Machine-learning estimates, not calculations

[ML-estimated r2SCAN+rVV10] I-4 Cu2ZnSnS4(100) on P4/nmm CaHBr(001): work of separation W_sep = 0.23 J/m^2
[ML-estimated r2SCAN+rVV10] LaPt2(110)/Y2MoO6(010) interface (remark: this method failed a lab check: work of separation): work of separation W_sep = 2.06 J/m^2
[ML-estimated r2SCAN+rVV10] BeO(11−20) covered by Al3Sc(111) (remark: this method failed a lab check: a work of adhesion's change between two substrates): work of separation W_sep = 0.59 J/m^2
[ML-estimated r2SCAN+rVV10] MgS(100)/AgCuS(010) interface: work of separation W_sep = 0.4 J/m^2
[ML-estimated r2SCAN+rVV10] Fm-3m CsF(100) on Fm-3m KCl(100): work of separation W_sep = 0.39 J/m^2
[ML-estimated r2SCAN+rVV10] CuScO2(10-10)/MgAl2C2(0001) interface: work of separation W_sep = 1.24 J/m^2
[ML-estimated r2SCAN+rVV10] BaSnF6(11-20)/Cs2SnCl6(111) interface: work of separation W_sep = 0.29 J/m^2
[ML-estimated r2SCAN+rVV10] TaNi3(001)/MgO(100) interface (remark: this method failed a lab check: work of separation): work of separation W_sep = 1.08 J/m^2
[ML-estimated r2SCAN+rVV10] ZnWO4(110)/Tl2PtCl6(111) interface: work of separation W_sep = 0.5 J/m^2
[ML-estimated r2SCAN+rVV10] hexagonal Si3N4(0001)/cubic C(111) interface: work of separation W_sep = 5.14 J/m^2
[ML-estimated r2SCAN+rVV10] LaSb(100)/Nb3Si(100) interface: work of separation W_sep = 1.92 J/m^2
[ML-estimated r2SCAN+rVV10] Ir(001) on VC(110) (rock salt structure) (remark: this method has passed no lab check, and failed one on pairs that react): work of separation W_sep = 5.55 J/m^2
[ML-estimated r2SCAN+rVV10] I4/mcm CuAl2(101) on P4/nmm LaCuOS(102) (remark: this method failed a lab check: work of separation): work of separation W_sep = 1.24 J/m^2
[ML-estimated r2SCAN+rVV10] P4/mmm CuAu(001) on Pm-3m BaSnO3(100) (remark: this method failed a lab check: work of separation): work of separation W_sep = 2.25 J/m^2
[ML-estimated r2SCAN+rVV10] Pm-3m YPt3(100) on P6/mmm YB2(11-20): work of separation W_sep = 4.08 J/m^2
[ML-estimated r2SCAN+rVV10] TaSi2(10-11)/Fe(110) interface: work of separation W_sep = 4.18 J/m^2